Machine-learned estimates follow: all values approximate what the named method would give, and none is a calculation or measurement. Some random noise has been added.

System: the Wᵢ–Hfᵢ complex in zinc blende Si₀.₅Ge₀.₅ (No. 216, an ordered alloy); functional: ML-predicted HSE06; binding energy (positive if they attract) (between neutral defects): 1.0 eV.
Modelling Sc(0001) bonded to B-terminated aluminium diboride-structured ZrB2(0001) with a sheet density of 1.2e15 O atoms per cm² in between (remark: not checked against measurements) with ML-predicted r2SCAN, one finds that the work of separation after relaxation is 6.42 J/m².
If ML-predicted r2SCAN is used for Ru(0001)/TaN(10-10) (tungsten carbide type) with a sheet density of 8.3e14 S atoms per cm² between film and substrate (remark: not checked against measurements), the resulting relaxed work of separation (impurity left on the energetically preferred surface) is 0.1 J/m².
For the binding energy of the complex for neutral defects (positive means attraction) of an As–vacancy defect pair (As_Ga–v_Sb) in gallium(III) antimonide (GaSb), ML-predicted HSE06 yields 1.8 eV.
We consider Au at an interstitial site adjacent to Si-site Sn (Au_i–Sn_Si) in 3C-SiC (#216), for which the ML-predicted HSE06 binding energy E_b (> 0 is attractive) for neutral pair from neutral constituents is about 0.04 eV.
Turning to a niobium–vacancy defect pair (Nb<sub>i</sub>–V<sub>Cu</sub>) in cuprite (Cu<sub>2</sub>O), the ML-predicted HSE06 binding energy (positive if they attract) (between neutral defects) amounts to 2.5 eV.
Note that the ML-predicted r2SCAN+rVV10 interfacial work of separation (both surfaces relaxed, impurity retained by the one that binds it more strongly) for the Cu(111)/Al-terminated 211 MAX-structured Nb2AlC(0001) interface after the addition of N at 1/3 monolayer coverage (remark: this method has passed no lab check, and failed one on pairs that react) is 2.4 J/m².
For an interstitial Hf atom bound to the vacancy-dopant cluster GaV in diamond-cubic Ge, the interstitial detachment energy (cost of moving the added interstitial far from the cluster, all species neutral) at the ML-predicted HSE06 level of theory is 2.88 eV.
ML-predicted r2SCAN+rVV10 puts the relaxed work of separation for the Ag(111)/W5Si3-structured Mo5Si3(101) junction incorporating 0.40 ML of S (remark: this method has passed no lab check, and failed one on pairs that react) at about 1.0 J/m².
The ML-predicted HSE06 number for the pairing energy for neutral defects (energy released on pairing) of a monovacancy next to interstitial iron (Vac$_\text{Si}$–Fe$_\text{i}$) in Si-I is 3.3 eV.
Based on ML-predicted HSE06, the interstitial trapping energy for the complex formed when a single Pt interstitial joins a cluster of two Sn substituted next to a vacancy in diamond-cubic Ge (remark: all defects neutral) is estimated at about 3.48 eV.
The ML-predicted HSE06 result for the stepwise interstitial binding energy of the vacancy-dopant cluster BiV in diamond cubic Si (Fd-3m) with a single Cl interstitial attached (remark: all defects neutral) is 3.5 eV.
For interstitial Ti paired with a Sb substitutional on N in hexagonal BN, the ML-predicted HSE06 complex binding energy for neutral defects (isolated defects minus complex) is 1.0 eV.
The ML-predicted HSE06 value of the complex binding energy (neutral pair from neutral constituents, positive means attraction) for a Sn–Se defect pair (Sn(Ge)–Se(Ge)) in diamond-cubic Ge is 0.8 eV.
ML-predicted r2SCAN+rVV10 | an overlayer of Cu(001) on N-terminated TaN(0001) (tungsten carbide type) with 0.69 ML of O at the buried interface (remark: this method has passed no lab check, and failed one on pairs that react) | work of separation (relaxed, with the impurity staying on whichever surface gives the lower energy) | about 0.9 J/m²
As for a vacancy of B next to P on B's site in h-BN (P63/mmc), the binding energy of the complex (positive = bound) for neutral pair from neutral constituents with ML-predicted HSE06 comes out at 5.4 eV.
With the ML-predicted r2SCAN functional, the interface segregation energy for the Cu_i defect at the boundary between Si(111) and a film of Ta5Si3 (relaxed from COD 1528331) (remark: an idealized interface) works out to -1.8 eV.
ML-predicted HSE06 puts the cluster binding energy (isolated neutral vacancy and dopants minus the neutral cluster) for the vacancy-centred PIn2V cluster in Si-I at about 5.1 eV.
